Properties predicted by machine learning for known or invented materials (not simulated directly):

The (111) face of Rb3AsTeSeS2 (space group Pnma) was studied in ML-r2SCAN meta-GGA, where its E_surf equals 0.19 J m⁻².

an In0.6875Al0.0625Ga0.25As/In0.6875Ga0.3125As0.5P0.5 heterostructure, (110) orientation, at the in-plane lattice constant of InAs was studied in ML-HSE06+SOC (remark: this method failed a lab check), where its conduction band offset (In0.6875Ga0.3125As0.5P0.5 relative to In0.6875Al0.0625Ga0.25As) equals 0.08 eV.

Within ML-r2SCAN+U, SrSc4O10·4H2O (space group P-1) is found to have an elastic shear modulus of 30.0 GPa.

Within ML-GW (G0W0@r2SCAN), La2Te3 (space group Pcca) is found to have an estimated band-gap energy of 1.09 eV.

Within ML-r2SCAN meta-GGA, Rb2Li2HfS4 (space group C2/m) is found to have an E_f of -1.66 eV per atom.

Within ML-r2SCAN with HSE06 band edges, substitutional Cl on the O site in BiAlO3 (space group R3c) (remark: further charges may be stable) is found to have a (+/0) CTL above the VBM of 4.12 eV.

Within ML-r2SCAN meta-GGA, Ca3BiO3Cl3 (space group Pnma) (remark: without LO-TO splitting) is found to have a highest-frequency Γ mode without LO–TO splitting of 629 cm-1.

Within ML-r2SCAN meta-GGA, melt-quenched amorphous Ca50W24Hf15Nb11 (remark: a learned potential made the glass) is found to have a density of 5.53 g/cm³.

SbAs (space group C2/m) was studied in ML-r2SCAN+rVV10, where its estimated band-gap energy equals 0.00 eV.

Within ML-r2SCAN, quasi-harmonic to first order, BaLa6Ga6Ge10 (space group P63/mmc) is found to have a mean linear thermal expansion coefficient at 300 K from r2SCAN of 13.3 ppm/K.

Li dissolved in Rh at 650 K was studied in ML-r2SCAN meta-GGA, where its ΔG_seg (bulk → GB) equals -0.27 eV.

Within ML-r2SCAN meta-GGA, the interface between AuHf and a-ZrO2, with 7 O/nm² at the interface (remark: a learned potential made the glass) is found to have a work per unit area to separate the interface without relaxation of 4.28 J m⁻².